NbGeBi3Br6O5 [P-1] by ML-r2SCAN meta-GGA -> K0 21.1 GPa
YZnB₄ [No. 191] by ML-r2SCAN meta-GGA -> K0 172 GPa
K₂CuMnO₄ [No. 11] by ML-r2SCAN+U -> K0 54 GPa
TlSc(SeO₃)₂ [No. 147] by ML-r2SCAN+rVV10 -> K0 36.1 GPa